Estimates, from a fitted model

For each compound: ML-estimated band gap [electron volts]; ML-estimated Debye temperature θ_D [kelvin]; ML-estimated formation enthalpy [eV atom⁻¹]; ML-estimated melting temperature [kelvin]
Sr2I2BrCl: 5.4, 168, -2.32, 960
I9K3Sb2: 2.0, 119, -0.88, 770
GaGeHSr: 0.76, 334, -0.48, 980
K0.75Na0.25YSnS4: 2.4, 224, -1.44, 1200
EuBi2Cl0.94I0.06O4: 2.1, 258, -2.07, 1400
As2B3KS10: 2.8, 233, -0.51, 700
GeS0.9Se0.1: 1.5, 267, -0.34, 860
potassium rhodium oxide KRhO2: 1.8, 444, -1.32, 1600